{"formula": "CsSbBr4", "sg": "C2/m", "xc": "ML-r2SCAN+rVV10", "estimated band gap [eV]": 2.6}
{"formula": "HfAl3Si", "sg": "Pmmm", "xc": "ML-r²SCAN", "direction-averaged coefficient of linear thermal expansion (CLTE) at 300 K [ppm/K]": 12}
{"formula": "IrRbCs2Cl6", "sg": "Fm-3m", "xc": "ML-r2SCAN+rVV10", "electron effective mass [m0]": 0.9}
{"formula": "RhTe2/ML WSe2 junction", "xc": "ML-r2SCAN+rVV10 with HSE06 band edges", "remark": "this method failed a lab check", "n-type Schottky barrier height [eV]": 1.3}
{"formula": "AlMg2BaSb3", "sg": "C2/m", "xc": "ML-r²SCAN", "lattice contribution to the thermal conductivity at 300 K (directional average, single isotope per element, r2SCAN + BTE) [W/mK]": 1.6}
{"formula": "IrSn2 on CdS(10-10)", "xc": "ML-r²SCAN", "interfacial energy [J m⁻²]": 0.9}
{"formula": "V2Nb7O10", "sg": "P4/mmm", "xc": "ML-r2SCAN+U", "modulus of rigidity (G) [GPa]": 130}
{"formula": "Hf2Ta8PPtC7", "sg": "P-3m1", "xc": "ML-r²SCAN", "formation enthalpy [eV per atom]": -0.8}
{"formula": "InAl15C8S8", "sg": "C2", "xc": "ML-r2SCANh", "formation enthalpy [eV per atom]": -0.7}
{"formula": "GaRhCoTi", "sg": "F-43m", "xc": "ML-r²SCAN", "modulus of rigidity (G) [GPa]": 88}
{"formula": "RuMg2Li3O6", "sg": "C2/m", "xc": "ML-r²SCAN", "electronic part of the relative permittivity at the r²SCAN level": 4.6}
{"formula": "Pa(110)/Cu3Al(100) junction", "xc": "ML-r2SCAN+rVV10", "remark": "this method failed a lab check", "work of separation [J m⁻²]": 3.2}
{"formula": "amorphous Hf-Zr-O-N (cation ratio Hf:Zr = 55:45, N/(N+O) = 0.41)", "xc": "ML-r2SCAN with HSE06's shift", "remark": "a learned potential made the glass; this method failed a lab check", "estimated Tauc bandgap E_g [eV]": 3.2}
{"formula": "BeGeP2", "sg": "I-42d", "case": "V on Ge's site, in the growth that favours it most", "xc": "ML-r2SCAN with HSE06 band edges", "remark": "further charges may be stable", "formation energy ΔE_f with the Fermi level at the center of the bandgap [eV]": 1.6}
{"formula": "amorphous Y0.61Zr0.33Nb0.06Ox", "xc": "ML-r2SCAN+rVV10", "remark": "a learned potential made the glass", "dens. [g/cm3]": 5.3}
{"formula": "K3Ge(OH)S3·H2O", "sg": "P-1", "case": "Al on Ge's site", "xc": "ML-r2SCAN with HSE06 band edges", "remark": "further charges may be stable", "transition level ε(0/-) measured from the VBM [eV]": 1.6}
{"formula": "Cs2P2F6", "sg": "P63mc", "xc": "ML-r²SCAN", "low-frequency dielectric constant": 5.4}
{"formula": "Ag(111) coating on V2O5(001) (shcherbinaite structure)", "xc": "ML-r2SCAN+rVV10 with HSE06 band edges", "n-type Schottky barrier height [eV]": 0.5}
{"formula": "TiSc3Na3S8", "sg": "R-3m", "xc": "ML-r²SCAN", "remark": "without LO-TO splitting", "highest Γ-point phonon frequency [1/cm]": 342}
{"formula": "Al2O3 covered by Nb3Ti", "xc": "ML-r²SCAN", "remark": "a learned potential made the glass", "ideal work of separation with unrelaxed surfaces [J m⁻²]": 3.2}
{"formula": "Mg3N2", "sg": "Ia-3", "case": "substitutional O on the N site (ON)", "xc": "ML-r2SCAN with HSE06 band edges", "remark": "further charges may be stable", "transition level ε(+/0) measured from the VBM [eV]": 2.7}
{"formula": "SmBiO₄", "sg": "C2/c", "case": "Mg incorporated on the Sm sublattice, under the most favorable growth conditions for the defect", "xc": "ML-r2SCAN with HSE06 band edges", "remark": "further charges may be stable", "formation energy ΔE_f with the Fermi level at the center of the bandgap [eV]": 2.4}
{"formula": "amorphous B74H18N8 at 2.498 g/cm³", "xc": "ML-r2SCAN+rVV10", "remark": "a learned potential made the glass", "E [GPa]": 391}
{"formula": "La4BiSe2S", "sg": "Imma", "xc": "ML-r2SCAN+rVV10", "formation enthalpy [eV per atom]": -2.0}
{"formula": "Cd(0001) on BaSO4(001) (baryte structure)", "xc": "ML-r2SCAN+rVV10", "remark": "this method failed a lab check", "work of separation [J m⁻²]": 0.3}
{"formula": "Y2O2F3", "sg": "Cc", "xc": "ML-HSE", "electronic contribution to the dielectric constant": 2.8}
{"formula": "Ir(001) coating on LiF(001) (rock salt structure)", "xc": "ML-r2SCAN+rVV10", "remark": "this method failed a lab check", "work of separation [J m⁻²]": 0.4}
{"formula": "TiInSbO6", "sg": "P-31c", "case": "interstitial H (H(i))", "xc": "ML-r2SCAN with HSE06 band edges", "remark": "further charges may be stable", "transition level ε(+/0) measured from the VBM [eV]": 3.7}
{"formula": "CuYS2", "sg": "P3m1", "xc": "ML-r2SCAN+rVV10", "remark": "without LO-TO splitting", "highest Γ-point phonon frequency [1/cm]": 344}
{"formula": "ordered Ba0.2Sr0.8O", "sg": "Cc", "xc": "ML-r²SCAN", "low-frequency dielectric constant": 21}
{"formula": "BiY2Tl3Se6", "sg": "Imma", "xc": "ML-r2SCAN and r2SCAN+rVV10", "electronic contribution to the dielectric constant": 10}
{"formula": "Ca2Sb2O7", "sg": "Imma", "case": "substitutional Si on the Sb site (SiSb), in the growth environment that most promotes this defect", "xc": "ML-r2SCAN with HSE06 band edges", "remark": "further charges may be stable", "formation energy ΔE_f with the Fermi level at the center of the bandgap [eV]": 1.8}